* Ca2Sc3Ag3Se6S2(001) (space group Cm, #8): an ML model of the study of adsorption in HSE06+D4 (starting from r²SCAN+rVV10's structures) E_ads(S) from HSE06+D4 0.35 eV
* Bi9ZnGa2(102) (space group P4/mmm, #123): an ML model of the study of adsorption in HSE06+D4 (starting from r²SCAN's structures) E_ads(H) from HSE06+D4 0.24 eV
* SiRh (space group Pmma), (100) surface: an ML model of the study of adsorption in HSE06+D4 (starting from r²SCAN's structures) E_ads of CO (HSE06+D4) -1.36 eV
* K2TeCl6 (potassium hexachlorotellurate) (space group Fm-3m, #225), (111) facet: an ML model of the study of adsorption in HSE06 (starting from r²SCAN+rVV10's structures) ΔE_H* (HSE06) 0.99 eV
* Pd14InSb (space group P4/mmm), (101) surface: ML-RPBE *CH3 adsorption energy ΔE from RPBE 0.91 eV
* ErCr4P2(211) (space group P42/mnm, #136): ML-RPBE ΔE_H (RPBE) -0.88 eV
* CdSi3Ag6Hg2Te9Se3 (space group P-1), (1-10) surface: ML-RPBE *CO adsorption energy ΔE from RPBE -0.20 eV
* Sc2Pt5Ga(332) (space group Cmmm, #65): ML-RPBE ΔE_O (RPBE) -0.15 eV
* Fe6Zn2Ga(201) (space group C2/m, #12): an ML model of the study of adsorption in HSE06+D4 (starting from r²SCAN's structures) E_ads(Cl) from HSE06+D4 -1.76 eV
* FeCuZn2(101) (space group Pmmn, #59): an ML model of the study of adsorption in HSE06+D4 (starting from r²SCAN's structures) E_ads of CO (HSE06+D4) -1.55 eV
* Zr6Cu16Al7(110) (space group Fm-3m, #225): ML-RPBE *CO adsorption energy ΔE from RPBE -2.64 eV
* La3Cr2N6 (space group I4/mmm), (001) surface: ML-RPBE *OH adsorption energy ΔE from RPBE -0.60 eV